Within ML-r2SCAN meta-GGA, tetragonal DyRu₄In₂ (P4₂/mnm) (remark: probably metallic, and in good metals electrons carry most of the heat) is found to have a minimum lattice thermal conductivity of 0.717 W/(m K).

Within ML-r2SCAN meta-GGA, monoclinic CsB₃F₅ (C2/c) is found to have a distance to the next valence band of 0.007 eV.

Within ML-r²SCAN+rVV10 shifted to the HSE06 gap, monoclinic K₂HgAuCl₆ (C2/m) is found to have a birefringence at long wavelengths of 0.37.

tetragonal Ti₅NiSb₂ (I4/mcm) was studied in ML-r2SCAN meta-GGA, where its density equals 6.53 g/cm³.